Cu2Pd7La3(0001) slab (R-3m) | ML-r²SCAN | r²SCAN ΔE_ads(O) -1.31 eV
HgCdTe2 (100) (P-4m2) [zincblende (110)]/MgO (100) (Fm-3m) interface | ML-r²SCAN+rVV10 with HSE06 band edges | VBO (HgCdTe2 − MgO) 1.55 eV
Sn2TiCa2S4O4 (P21) | ML-r²SCAN | predicted bandgap 1.88 eV
ZrGdSbO6 (P312) | ML-r²SCAN (remark: without LO-TO splitting) | top zone-centre optical mode 686 cm-1
Bi4Mg5Ca (Cm) | ML-r²SCAN+rVV10 | κL (avg., isotopically pure, 300 K, r2SCAN-BTE) 0.96 W m-1 K-1
TiRe deposited on ZnTe (110) | ML-r²SCAN | interface energy E_int 0.68 J m-2
CuBaSb2 (P4/nmm) | ML-r²SCAN+rVV10 | E_form -0.65 eV atom⁻¹
Mn2Fe3NiB3 (Fmmm) | ML-r²SCAN | predicted bandgap 0.00 eV
amorphous indium germanium silicon oxide (Ge/(In+Ge+Si) = 0.41, Si/(In+Ge+Si) = 0.15) | ML-r²SCAN (remark: a learned potential made the glass) | static dielectric constant ε0 10.5
Cu (111)–α-cristobalite-structured SiO2 (001) interface | ML-r²SCAN+rVV10 with HSE06 band edges | Ec − EF at the interface 3.45 eV
RbLaHgTe3 (Cmcm) | ML-r²SCAN+rVV10 | κL (avg., isotopically pure, 300 K, r2SCAN-BTE) 0.62 W m-1 K-1
Sn3In3Ca2 (Pmmm) | ML-r²SCAN | modulus of rigidity (G) 18.1 GPa
RbGeTaO5 (Pnma) | ML-HSE06, on the structure from r²SCANh | optical dielectric constant ε∞ calculated with HSE06 3.25
LaxBi1−xScO3 (x = 0.5)/NaTaxSb1−xO3 (x = 0.5) (substrate: SrTiO3(001)) | an ML model of a dielectric-dependent hybrid + spin-orbit coupling (remark: this method failed a lab check) | VBO (La0.5Bi0.5ScO3 − NaTa0.5Sb0.5O3) 1.49 eV
ZnCuLiSiTe4 (I-4) | ML-r²SCAN | ε∞ (r2SCAN) 8.4
CuAlSe2 (110) (I-42d)/MoSe2 (0001) (P63/mmc) interface | ML-r²SCAN+rVV10 with HSE06 band edges | VBO (CuAlSe2 − MoSe2) -0.56 eV